Estimates, from a fitted model

# ML-estimated band gap [electronvolts]; ML-estimated modulus of compression [GPa]; ML-estimated melting point [K]
SrFeAg2P6O18: 3.25, 65, 1037
W0.9As0.1F6: 5.04, 11.5, 357
Sr2AsN3: 2.73, 94, 1646
Cl2O3Sr2Ti: 3.39, 60, 1516
RuSi0.13Ge0.87: 0.22, 184, 1729
InPS3: 2.38, 30.4, 963
W0.9Nb0.1O3: 2.85, 84, 1486
Cs3SbO4: 4.16, 28.9, 1208
Mg2BrN [R-3m]: 3.64, 80, 1570
DyBr0.9Cl0.1O: 5.32, 49.7, 1654
TlFe3Sb4S8Br6: 1.46, 23.0, 751
Li3ZnMnN3: 1.21, 88, 1328
Cd4As2N3: 0.85, 87, 1011
PrNb0.5Ta0.5O4: 4.16, 148, 2102
NiNH: 1.92, 104, 1049
TaGeRh [F-43m]: 1.44, 188, 1915
PrCr0.96Sc0.04O3: 3.10, 190, 2665
Ca2ZnCl2O2: 4.21, 65, 1365
Ca1.94Au0.06NCl: 2.73, 64, 1678
Cu0.88Ag0.099Cs0.001InTe2: 0.97, 41.1, 1028
Cs2ErCu3O4: 2.45, 45.4, 1327
Sr2PdTi0.99Zr0.01O6: 1.65, 161, 1996
ScCd2As2: 0.59, 64, 1328
Sm3H2NO8: 3.96, 94, 1313
ZnS0.26Se0.74: 2.79, 68, 1740
SmV3O4F10: 3.46, 31.5, 700
ErS8V2Yb: 1.30, 61, 1449
AsC4: 2.27, 52, 1250
Al0.02Ga0.98P: 2.27, 86, 1634
Li6PS4.7O0.3Cl: 4.02, 33.2, 1050
RbMnC3O3: 2.93, 40.1, 989
Zn0.2Cd0.8PSe3: 2.26, 33.2, 973